## Zn7Bi2Te9 in P-1
ML-r²SCAN results
rigidity modulus: 17.5 GPa

## AlxGa1−xSb (x = 0.6875)/AlAs1−xSbx (x = 0.8125) interface, pseudomorphic on GaAs(110)
ML-HSE06+SOC results
remark: this method failed a lab check
valence band step from AlAs0.1875Sb0.8125 to Al0.6875Ga0.3125Sb: 0.32 eV

## monoclinic Ba2CaGe2N2 in No. 11
ML-r²SCAN results
bulk resistivity at room temperature: 49 micro-ohm cm

## orthorhombic Hg3S2I2 in No. 74, (012) face
ML-RPBE results
*CO adsorption energy ΔE from RPBE: -0.03 eV